## MgPd6Sb in P4/mmm, no. 123
ML-DFT (r2SCAN) results
bare plasma frequency ω_pl: 3.79 eV

## SrCa3V3P2H2O15 in P21/c, no. 14
ML-r²SCAN+U results
effective mass of holes: 17.5 m₀

## Sr3Li4MgN4 in P-1, no. 2
ML-DFT (r2SCAN) results
r2SCAN high-frequency relative permittivity: 5.42

## largely disordered Zr3Zn on amorphous HfO2
ML-DFT (r2SCAN) results
remark: a learned potential made the glass
unrelaxed W_sep: 3.66 J m-2